# ML estimates for known or invented materials

ML-r2SCAN+rVV10 with HSE06 band edges predicts that As₂Te₃(001) with a KCl(100) overlayer has an Ev(KCl) - Ev(As₂Te₃) of -2.59 eV.
ML-r2SCAN+rVV10 with HSE06 band edges gives F-43m YPtSb(100) on Pbam PbZrO3(011) an Ev(YPtSb) - Ev(PbZrO₃) of 3.11 eV.
ML-r2SCAN+rVV10 with HSE06 band edges predicts that AlSb(110) with a ZnAl₂Se₄(100) overlayer has an Ev(ZnAl₂Se₄) - Ev(AlSb) of -1.42 eV.
ML-r2SCAN+rVV10 with HSE06 band edges predicts that In₂S₃(001) with an AlInAs₂(001) [zincblende (100)] overlayer has an Ev(AlInAs₂) - Ev(In₂S₃) of 1.31 eV.
ML-r2SCAN+rVV10 with HSE06 band edges gives AlInAs₂(100) [zincblende (110)] with a GeS(001) overlayer an Ev(GeS) - Ev(AlInAs₂) of -0.05 eV.
ML-r2SCAN+rVV10 with HSE06 band edges gives RbO(011) with a PrSF(001) overlayer (remark: 4f levels left out) an Ev(PrSF) - Ev(RbO) of -1.68 eV.
ML-r2SCAN+rVV10 with HSE06 band edges gives SrBi₂O₄(100) with a Lu₂Ti₂O₇(110) overlayer an Ev(Lu₂Ti₂O₇) - Ev(SrBi₂O₄) of -0.80 eV.
ML-r2SCAN+rVV10 with HSE06 band edges predicts that P2/c InNbO4(010) on Fm-3m LiI(100) has an Ev(InNbO₄) - Ev(LiI) of -1.99 eV.